Surrogate-model predictions

| compound | symmetry | system | method | remark | result |
|---|---|---|---|---|---|
| monoclinic HfO2 | P2_1/c | Re–Mg defect pair (ReHf–MgHf) | ML-estimated HSE06 | - | association energy (> 0 is attractive) for neutral pair from neutral constituents 4.77 eV |
| diamond cubic Si | - | Lu–C defect pair (LuSi–CSi) | ML-estimated HSE06 | - | association energy (> 0 is attractive) for C_Si⁰ + Lu_Si⁻ → (C_Si–Lu_Si)⁻ 1.02 eV |
| 4H-SiC | P6_3mc | K–Ge defect pair (K_i–Ge_Si) | estimated HSE06 | - | association energy (> 0 is attractive) for EF at the CBM 0.07 eV |
| m-ZrO2 | - | vacancy–Mg defect pair (VZr–MgZr) | ML-estimated HSE06 | - | association energy (> 0 is attractive) for Fermi level at the host's own trapped hole's level 0.59 eV |
| molybdenite (MoS2) | P6_3/mmc | N–Al defect pair (NS–AlMo) | ML-predicted HSE06 | - | association energy (> 0 is attractive) for Al_Mo⁻ + N_S⁻ → (Al_Mo–N_S)²⁻ -0.07 eV |
| alpha-GaN | - | Cr–Y defect pair (Cr_i–Y_Ga) | ML-predicted HSE06 | - | association energy (> 0 is attractive) for EF at midgap 0.31 eV |
| α-Al2O3 | R-3c | Sn–C defect pair (SnAl–CAl) | ML-HSE06 | shallow levels aren't counted | donor level (+/0) above Ev 4.43 eV |
| monoclinic ordered Hf0.5Zr0.5O2 | Pc | H–Ga defect pair (H_i–Ga_Zr), an ordered alloy | ML-estimated HSE06 | shallow levels aren't counted | donor level (+/0) above Ev 0.58 eV |
| monoclinic Ga2O3 | - | Na–Al defect pair (NaGa–AlGa) | ML-predicted HSE06 | shallow levels aren't counted | acceptor level (0/-) above Ev 1.15 eV |
| zinc-blende BN | - | vanadium interstitial defect adjacent to S replacing N | ML-predicted HSE06 | shallow levels aren't counted | transition level (4+/3+) above Ev 0.58 eV |